Approximate values from a learned model.

When an In(101) coating on La2SiO5(−101) is calculated with ML-r²SCAN+rVV10 with HSE06 band edges, the barrier height ΦBn is 2.45 eV. When a Cu(001) coating on SrMoO4(112) is calculated with ML-r²SCAN+rVV10 with HSE06 band edges, the barrier height ΦBn is 0.92 eV. We ran ML-r²SCAN+rVV10 with HSE06 band edges on a Rh(001) coating on HfGeO4(112) and found that its barrier height ΦBn is 3.02 eV. We ran ML-r²SCAN+rVV10 with HSE06 band edges on a Cu3Au(111) coating on Sr-terminated SrHfO3(101) and found that its barrier height ΦBn is 2.76 eV. When Pd(111) on SnO2-ended BaSnO3(001) (cubic perovskite structure) is calculated with ML-r²SCAN+rVV10 with HSE06 band edges, the barrier height ΦBn is 0.60 eV. When a Co(0001) coating on Sr-terminated SrHfO3(010) is calculated with ML-r²SCAN+rVV10 with HSE06 band edges, the barrier height ΦBn is 2.30 eV. We ran ML-r²SCAN+rVV10 with HSE06 band edges on an Al3Sc(111) coating on BaF2(111) and found that its barrier height ΦBn is 2.48 eV. When a Tl(0001) coating on Sr2TiO4(001) is calculated with ML-r²SCAN+rVV10 with HSE06 band edges, the barrier height ΦBn is 0.93 eV. We ran ML-r²SCAN+rVV10 with HSE06 band edges on an Ir(001) coating on Ta3N5(011) and found that its barrier height ΦBn is 0.54 eV. We ran ML-r²SCAN+rVV10 with HSE06 band edges on a W(110) coating on Ti-terminated PbTiO3(100) and found that its barrier height ΦBn is 0.41 eV. We ran ML-r²SCAN+rVV10 with HSE06 band edges on a Cu(111) coating on ThO2(110) and found that its barrier height ΦBn is 3.35 eV. When an Ir(001) coating on Li3PO4(010) is calculated with ML-r²SCAN+rVV10 with HSE06 band edges, the barrier height ΦBn is 4.58 eV. We ran ML-r²SCAN+rVV10 with HSE06 band edges on a Pb(001) coating on Sr-terminated SrHfO3(010) and found that its barrier height ΦBn is 2.82 eV. When an In(101) coating on Ta3N5(011) is calculated with ML-r²SCAN+rVV10 with HSE06 band edges, the barrier height ΦBn is -0.02 eV. When a Cd(0001) coating on baddeleyite-structured HfO2(001) is calculated with ML-r²SCAN+rVV10 with HSE06 band edges, the barrier height ΦBn is 1.31 eV. We ran ML-r²SCAN+rVV10 with HSE06 band edges on TiAl(101) on SrMoO4(001) (scheelite structure) and found that its barrier height ΦBn is 0.60 eV. We ran ML-r²SCAN+rVV10 with HSE06 band edges on Co(0001) on MgO(110) (rock salt structure) and found that its barrier height ΦBn is 3.01 eV. When Ni(111) on KTaO3(110) (cubic perovskite structure) is calculated with ML-r²SCAN+rVV10 with HSE06 band edges, the barrier height ΦBn is -0.20 eV. We ran ML-r²SCAN+rVV10 with HSE06 band edges on Cr(110) on YF3(010) (β-YF3 structure) and found that its barrier height ΦBn is 3.38 eV. When a NiAl(110) coating on Ta3N5(011) is calculated with ML-r²SCAN+rVV10 with HSE06 band edges, the barrier height ΦBn is 0.17 eV. We ran ML-r²SCAN+rVV10 with HSE06 band edges on a Cu3Au(111) coating on Li2SiO3(100) and found that its barrier height ΦBn is 3.72 eV. We ran ML-r²SCAN+rVV10 with HSE06 band edges on a Hf(0001) coating on Al2SiO5(001) and found that its barrier height ΦBn is 2.73 eV. When an Al(001) coating on Zr-terminated SrZrO3(101) is calculated with ML-r²SCAN+rVV10 with HSE06 band edges, the barrier height ΦBn is 1.32 eV. We ran ML-r²SCAN+rVV10 with HSE06 band edges on CuPd(110) on BeO(10−10) (wurtzite structure) and found that its barrier height ΦBn is 5.64 eV. We ran ML-r²SCAN+rVV10 with HSE06 band edges on an Ir(111) coating on zinc blende-structured SiC(110) and found that its barrier height ΦBn is 0.90 eV. We ran ML-r²SCAN+rVV10 with HSE06 band edges on Pb(111) on TiO2-ended SrTiO3(001) (cubic perovskite structure) and found that its barrier height ΦBn is 0.28 eV. We ran ML-r²SCAN+rVV10 with HSE06 band edges on Sb(0001) on KCl(001) (rock salt structure) and found that its barrier height ΦBn is 3.60 eV. When a Ga(010) coating on SrO(001) is calculated with ML-r²SCAN+rVV10 with HSE06 band edges, the barrier height ΦBn is 2.30 eV. We ran ML-r²SCAN+rVV10 with HSE06 band edges on a Hf(0001) coating on YAlO3(001) and found that its barrier height ΦBn is 2.60 eV. We ran ML-r²SCAN+rVV10 with HSE06 band edges on a W(110) coating on KCl(001) and found that its barrier height ΦBn is 2.47 eV. When TiN(001) on YPO4(100) (zircon structure) is calculated with ML-r²SCAN+rVV10 with HSE06 band edges, the barrier height ΦBn is 2.50 eV. We ran ML-r²SCAN+rVV10 with HSE06 band edges on a Cu(111) coating on brookite-structured TiO2(001) and found that its barrier height ΦBn is 0.55 eV.